Estimates, from a fitted model

Columns: ML-estimated relative permittivity; ML-estimated volume modulus [GPa]; ML-estimated Young's modulus [GPa]; ML-estimated band gap energy [electronvolts]; ML-estimated total thermal conductivity [W/(cm K)]
SrHfB₀.₀₈O₂.₉₂, 27 167 228 5.95 0.0415
Al0.1Ga1.9O3, 11 186 223 5.06 0.080
VO₂F, 23 31.5 70 2.34 0.0311
ErHSeO₅, 10 78 93 4.93 0.0186
NbTiEuO₆, 34 160 193 3.50 0.0288
In₂La₃Y₃Na₁₀O₁₇, 15 85 114 4.61 0.0199
Cu₀.₈₅Ag₀.₁₅O, 13 102 70 1.13 0.0348
K₀.₆Cs₀.₄ClO₄, 5.8 18.0 19.4 7.91 0.0127
C2/m NaRuS₂O₈, 7.0 40.4 67 2.17 0.0325
MoNaKO₄, 6.1 35.5 46.9 4.56 0.0206
Pbcn Cs₂Cd₀.₀₈Zn₀.₉₂O₂, 11 36.8 36.6 3.52 0.0087
Ag3RuF7, 7.4 47.3 34.2 2.21 0.0081
Pnma YSmO₃, 22 150 187 5.50 0.0232
MgMnY₂O₆, 17 171 221 2.47 0.0310
Si3(BO3)4, 4.1 65 120 8.18 0.079
VCuSiHO₅, 9 82 110 2.19 0.0229
TaLaBa₂O₆, 40 130 126 4.48 0.0176
Zn₀.₉₄Sr₀.₀₆Se, 9 61 68 2.66 0.0450
Nd₀.₉₂Y₀.₀₈CoO₂.₉₈₂, 19 178 231 0.97 0.0394
HfPS₆Au, 12 26.6 36.3 1.87 0.0251
Cm CoCa₄B₃O₁₀, 10 103 112 3.28 0.0264
Ba2CdGe2S7, 9 38.8 45.8 3.13 0.0094
Mg₃BaI₆Cl₂, 7.5 19.2 24.1 4.92 0.0063
P3̄m1 I₂Pt, 9 22.7 28.7 1.68 0.0246